crystal & space group & case & method & defect formation energy [eV] \\
\hline
ThONH & P2_1/m & neutral O vacancy defect, μ_O at the O-rich limit & ML-r2SCAN & 6.04 \\